Task: estimate the ML-HSE06 + spin-orbit coupling result for SiGe (Ge content 50%)/InAlP (In content 50%) grown on Ge(110) (remark: this method failed a lab check).
Answer: valence-band offset (Si0.5Ge0.5 minus In0.5Al0.5P) 1.0 eV

Q: What does ML-HSE06 + spin-orbit coupling give for In0.8125Al0.125Ga0.0625As/In0.3125Al0.25Ga0.4375As grown on InP(001) (remark: this method failed a lab check)?
A: The valence-band offset (In0.8125Al0.125Ga0.0625As minus In0.3125Al0.25Ga0.4375As) is 0.1 eV.

Q: What does ML-HSE06 + spin-orbit coupling give for InGaAs (In content 56.25%)/MgSeTe (Te content 6.25%) grown on GaSb(001) (remark: this method failed a lab check)?
A: The valence-band offset (In0.5625Ga0.4375As minus MgSe0.9375Te0.0625) is 1.5 eV.

Task: estimate the ML-HSE06 + spin-orbit coupling result for InAsSb (Sb content 50%)/InSb grown on ZnTe(001) (remark: this method failed a lab check).
Answer: valence-band offset (InAs0.5Sb0.5 minus InSb) -0.4 eV

Q: What does ML-HSE06 + spin-orbit coupling give for InGaN (In content 25%)/In0.125Al0.8125Ga0.0625N grown on AlN(0001) (remark: this method failed a lab check)?
A: The valence-band offset (In0.25Ga0.75N minus In0.125Al0.8125Ga0.0625N) is 0.8 eV.

Q: What does ML-HSE06 + spin-orbit coupling give for In0.875Al0.125As0.1875P0.8125/InGaAs (In content 25%) grown on AlSb(001) (remark: this method failed a lab check)?
A: The valence-band offset (In0.875Al0.125As0.1875P0.8125 minus In0.25Ga0.75As) is -0.4 eV.

Task: estimate the ML-HSE06 + spin-orbit coupling result for AlP/Al0.3125Ga0.6875P on AlAs0.5P0.5(001) (remark: this method failed a lab check).
Answer: valence-band offset (AlP minus Al0.3125Ga0.6875P) -0.4 eV

Task: estimate the ML-HSE06 + spin-orbit coupling result for In0.75Al0.25As0.375Sb0.625/Al0.1875Ga0.8125Sb on InAs0.625P0.375(001) (remark: this method failed a lab check).
Answer: valence-band offset (In0.75Al0.25As0.375Sb0.625 minus Al0.1875Ga0.8125Sb) -0.1 eV

Task: estimate the ML-HSE06 + spin-orbit coupling result for GaAs0.375Sb0.625/GaP0.375Sb0.625 on In0.8125Al0.1875P(001) (remark: this method failed a lab check).
Answer: valence-band offset (GaAs0.375Sb0.625 minus GaP0.375Sb0.625) 0.1 eV

Q: What does ML-HSE06 + spin-orbit coupling give for InAs/In0.875Al0.125As0.75Sb0.25 grown on In0.75Al0.25As(001) (remark: this method failed a lab check)?
A: The valence-band offset (InAs minus In0.875Al0.125As0.75Sb0.25) is -0.2 eV.

Task: estimate the ML-HSE06 + spin-orbit coupling result for InP/AlGaSb (Al content 81.25%) grown on GaSb(110) (remark: this method failed a lab check).
Answer: valence-band offset (InP minus Al0.8125Ga0.1875Sb) -0.6 eV

Q: What does ML-HSE06 + spin-orbit coupling give for GaAsSb (Sb content 75%)/InAlAs (In content 18.75%) grown on In0.47Al0.53As(001) (remark: this method failed a lab check)?
A: The valence-band offset (GaAs0.25Sb0.75 minus In0.1875Al0.8125As) is 1.1 eV.

Task: estimate the ML-HSE06 + spin-orbit coupling result for Hg0.3125Mg0.6875Se0.9375Te0.0625/Al0.4375Ga0.5625Sb on CdS0.625Te0.375(001) (remark: this method failed a lab check).
Answer: valence-band offset (Hg0.3125Mg0.6875Se0.9375Te0.0625 minus Al0.4375Ga0.5625Sb) -1.4 eV

Q: What does ML-HSE06 + spin-orbit coupling give for InGaAs (In content 12.5%)/InGaAs (In content 6.25%) grown on GaAs(110) (remark: this method failed a lab check)?
A: The valence-band offset (In0.125Ga0.875As minus In0.0625Ga0.9375As) is 0.0 eV.

Q: What does ML-HSE06 + spin-orbit coupling give for Si/ZnSSe (Se content 62.5%) grown on ZnS0.1875Se0.8125(001) (remark: this method failed a lab check)?
A: The valence-band offset (Si minus ZnS0.375Se0.625) is 0.9 eV.

Task: estimate the ML-HSE06 + spin-orbit coupling result for InGaAs (In content 93.75%)/AlAsSb (Sb content 50%) grown on In0.125Al0.875Sb(001) (remark: this method failed a lab check).
Answer: valence-band offset (In0.9375Ga0.0625As minus AlAs0.5Sb0.5) 0.0 eV

Q: What does ML-HSE06 + spin-orbit coupling give for In0.3125Ga0.6875As0.5625Sb0.4375/In0.375Al0.625As0.875Sb0.125 on InP(001) (remark: this method failed a lab check)?
A: The valence-band offset (In0.3125Ga0.6875As0.5625Sb0.4375 minus In0.375Al0.625As0.875Sb0.125) is 0.6 eV.

Task: estimate the ML-HSE06 + spin-orbit coupling result for Si0.75Ge0.25/Si0.5Ge0.5 on Si0.75Ge0.25(001) (remark: this method failed a lab check).
Answer: valence-band offset (Si0.75Ge0.25 minus Si0.5Ge0.5) -0.3 eV

Q: What does ML-HSE06 + spin-orbit coupling give for AlAsSb (Sb content 81.25%)/ZnSTe (Te content 31.25%) grown on InAs(001) (remark: this method failed a lab check)?
A: The valence-band offset (AlAs0.1875Sb0.8125 minus ZnS0.6875Te0.3125) is 0.5 eV.

Q: What does ML-HSE06 + spin-orbit coupling give for Al0.75Ga0.25Sb/Hg0.1875Cd0.8125Se on In0.25Al0.75Sb(001) (remark: this method failed a lab check)?
A: The valence-band offset (Al0.75Ga0.25Sb minus Hg0.1875Cd0.8125Se) is 0.9 eV.

Task: estimate the ML-HSE06 + spin-orbit coupling result for InAlN (In content 25%)/InAlN (In content 18.75%) grown on AlN(10−10) (remark: this method failed a lab check).
Answer: valence-band offset (In0.25Al0.75N minus In0.1875Al0.8125N) 0.1 eV

Q: What does ML-HSE06 + spin-orbit coupling give for Al0.375Ga0.625As0.75P0.25/In0.1875Al0.5625Ga0.25As grown on GaAs(001) (remark: this method failed a lab check)?
A: The valence-band offset (Al0.375Ga0.625As0.75P0.25 minus In0.1875Al0.5625Ga0.25As) is 0.0 eV.

Q: What does ML-HSE06 + spin-orbit coupling give for InGaAs (In content 50%)/InAlAs (In content 25%) grown on In0.5625Ga0.4375As(001) (remark: this method failed a lab check)?
A: The valence-band offset (In0.5Ga0.5As minus In0.25Al0.75As) is 0.3 eV.

Q: What does ML-HSE06 + spin-orbit coupling give for GaAs/In0.4375Ga0.5625As on ZnSe(001) (remark: this method failed a lab check)?
A: The valence-band offset (GaAs minus In0.4375Ga0.5625As) is -0.2 eV.

Q: What does ML-HSE06 + spin-orbit coupling give for GaPSb (Sb content 43.75%)/AlAsSb (Sb content 12.5%) grown on AlAs0.8125Sb0.1875(001) (remark: this method failed a lab check)?
A: The valence-band offset (GaP0.5625Sb0.4375 minus AlAs0.875Sb0.125) is 0.6 eV.

Task: estimate the ML-HSE06 + spin-orbit coupling result for GaAsP (P content 12.5%)/SiGe (Ge content 87.5%) grown on GaAs0.1875P0.8125(001) (remark: this method failed a lab check).
Answer: valence-band offset (GaAs0.875P0.125 minus Si0.125Ge0.875) -0.6 eV

Task: estimate the ML-HSE06 + spin-orbit coupling result for SiGe (Ge content 75%)/SiGe (Ge content 59.375%) grown on Ge(001) (remark: this method failed a lab check).
Answer: valence-band offset (Si0.25Ge0.75 minus Si0.40625Ge0.59375) 0.1 eV

Q: What does ML-HSE06 + spin-orbit coupling give for GaAs/Hg0.0625Zn0.9375S0.5625Te0.4375 on GaAs(110) (remark: this method failed a lab check)?
A: The valence-band offset (GaAs minus Hg0.0625Zn0.9375S0.5625Te0.4375) is 0.4 eV.

Q: What does ML-HSE06 + spin-orbit coupling give for In0.8125Al0.1875As0.625P0.375/CdSe grown on InAs(001) (remark: this method failed a lab check)?
A: The valence-band offset (In0.8125Al0.1875As0.625P0.375 minus CdSe) is 0.6 eV.

Q: What does ML-HSE06 + spin-orbit coupling give for AlGaAs (Al content 62.5%)/InAlAs (In content 18.75%) grown on In0.625Al0.375P(110) (remark: this method failed a lab check)?
A: The valence-band offset (Al0.625Ga0.375As minus In0.1875Al0.8125As) is 0.1 eV.

Task: estimate the ML-HSE06 + spin-orbit coupling result for AlGaN (Al content 81.25%)/InAlN (In content 18.75%) grown on ZnO(0001) (remark: this method failed a lab check).
Answer: valence-band offset (Al0.8125Ga0.1875N minus In0.1875Al0.8125N) -0.1 eV

Q: What does ML-HSE06 + spin-orbit coupling give for SiGe (Ge content 6.25%)/SiGe (Ge content 37.5%) grown on Si(001) (remark: this method failed a lab check)?
A: The valence-band offset (Si0.9375Ge0.0625 minus Si0.625Ge0.375) is -0.3 eV.